ML-DFT (r2SCAN) gives FeAl on top of Si (111), with Li segregation an interfacial energy of 0.38 J m-2. ML-DFT (r2SCAN) gives LaTe on top of GaP (001) an interfacial energy of 0.33 J m-2. ML-DFT (r2SCAN) predicts that HfW₂ on top of CdTe (001) has an interfacial energy of 0.98 J m-2. ML-DFT (r2SCAN) gives Pt₃In on top of CdZnTe₂ (001) an interfacial energy of 0.65 J m-2. ML-DFT (r2SCAN) predicts that Ni2Si on AlN(10-10) has an interfacial energy of 2.38 J m-2. ML-DFT (r2SCAN) gives ZrN on top of AlGaN₂ (000-1) an interfacial energy of 0.63 J m-2. ML-DFT (r2SCAN) gives InBi on top of Si (110), with Ga segregation an interfacial energy of 0.69 J m-2. ML-DFT (r2SCAN) predicts that Ru on top of F-terminated diamond (001) has an interfacial energy of -0.89 J m-2. ML-DFT (r2SCAN) gives Nb₃Ge on top of AlAs (001) an interfacial energy of 0.78 J m-2. ML-DFT (r2SCAN) gives Nb₆C₅ on top of Cd₂SeTe (110) an interfacial energy of 1.26 J m-2. ML-DFT (r2SCAN) predicts that VIr on top of Ge (111) has an interfacial energy of 0.90 J m-2. ML-DFT (r2SCAN) predicts that Lu₃Si₅ on top of BeTe (110) has an interfacial energy of -0.02 J m-2.